Estimates from a network trained on simulations for known or invented materials (not calculations).

Q: What does ML-r2SCAN meta-GGA give for HgAmAc2O8 (I-4m2)?
A: The mean electron effective mass is 12.0 m_e.

Q: What does ML-r²SCAN+rVV10 give for Si17H16O2Ba (P-1)?
A: The mean electron effective mass is 1.28 m_e.

Task: estimate the ML-r²SCAN+rVV10 result for C12H10Li2O6 (P-3).
Answer: mean electron effective mass 5.2 m_e

Task: estimate the ML-r²SCAN+rVV10 result for RbLiBrCl (C2/c).
Answer: mean electron effective mass 0.42 m_e